At the ML-DFT-r2SCAN level, the (120) facet of orthorhombic SrRuK<sub>4</sub> (Pbam, orthorhombic) shows a surface energy σ of 0.2 J m-2.

At the ML-DFT-r2SCAN level, MnAlFe5B2 (Cm) shows a direction-averaged coefficient of linear thermal expansion (CLTE) at 300 K of 10 ×10⁻⁶ K⁻¹.

At the ML-DFT-r2SCAN level, the (100) facet of cubic Nd<sub>6</sub>Mg<sub>23</sub>C (Fm-3m, cubic) shows a surface energy σ of 0.9 J m-2.

At the ML-r2SCAN, quasi-harmonic to first order level, Ta2Ir2InSb (P-4m2) shows a r2SCAN-calculated average linear thermal expansivity at T = 300 K of 6 ×10⁻⁶ K⁻¹.